Approximate values from a learned model (not calculations):

ML-r²SCAN run on Ce6Mg11Zn10O33(100) surface (I4/mmm), from the bulk band edges finished: ionization potential = 5.13 eV